Estimates for ideal, clean interfaces

{"formula": "cubic Mo3Si(110) grown on hexagonal MoC(11-20)", "xc": "ML-r2SCAN+rVV10", "W_sep [J/m2]": 5.03}
{"formula": "Fd-3m ZrW2(100) on Pm-3m Sr3BiN(110)", "xc": "ML-r2SCAN+rVV10", "remark": "this method failed a lab check: work of separation", "W_sep [J/m2]": 1.68}
{"formula": "Fm-3m Pd(110) on I4/mcm W5Si3(110)", "xc": "ML-r2SCAN+rVV10", "W_sep [J/m2]": 4.79}
{"formula": "WC-type MoP(10-10) grown on C15 LuIr2(100)", "xc": "ML-r2SCAN+rVV10", "W_sep [J/m2]": 3.81}
{"formula": "γ′-Cu3Al(001) grown on tetragonal BaSrTi2O6(110) [perovskite (100)]", "xc": "ML-r2SCAN+rVV10", "remark": "this method failed a lab check: work of separation", "W_sep [J/m2]": 1.34}
{"formula": "tetragonal Sm2O2Te(101) grown on rhombohedral Th3N4(0001)", "xc": "ML-r2SCAN+rVV10", "W_sep [J/m2]": 1.16}
{"formula": "Co(0001)/M′-fergusonite-structured YTaO4(−111) interface", "xc": "ML-r2SCAN+rVV10", "remark": "this method failed a lab check: a work of adhesion's change between two substrates", "W_sep [J/m2]": 1.15}
{"formula": "orthorhombic TlAgTe(101) grown on orthorhombic Li2PdO2(001)", "xc": "ML-r2SCAN+rVV10", "W_sep [J/m2]": 0.39}
{"formula": "cubic LaRu2(100) grown on hexagonal Cd(0001)", "xc": "ML-r2SCAN+rVV10", "W_sep [J/m2]": 2.12}
{"formula": "P63/mmc Li3P(0001) on P2/c LuTaO4(010)", "xc": "ML-r2SCAN+rVV10", "W_sep [J/m2]": 0.62}
{"formula": "Ni(001)/fluorite-structured NiSi2(110) interface", "xc": "ML-r2SCAN+rVV10", "remark": "this method has passed no lab check, and failed one on pairs that react", "W_sep [J/m2]": 4.22}
{"formula": "tetragonal BaMoO4(112) grown on orthorhombic Ba2ZnBi2(110)", "xc": "ML-r2SCAN+rVV10", "W_sep [J/m2]": 0.43}
{"formula": "hexagonal PtSn(10-11) grown on bcc Nb(100)", "xc": "ML-r2SCAN+rVV10", "W_sep [J/m2]": 4.01}
{"formula": "orthorhombic Ag2BaSnSe4(010) grown on tetragonal ZnF2(110)", "xc": "ML-r2SCAN+rVV10", "W_sep [J/m2]": 0.49}
{"formula": "MAX-phase Ti2GaN(10-10) grown on orthorhombic Cu2GeTe3(010)", "xc": "ML-r2SCAN+rVV10", "W_sep [J/m2]": 1.2}
{"formula": "Fm-3m Co2FeAl(100) on P4/nmm LaSF(001)", "xc": "ML-r2SCAN+rVV10", "remark": "this method failed a lab check: work of separation", "W_sep [J/m2]": 2.64}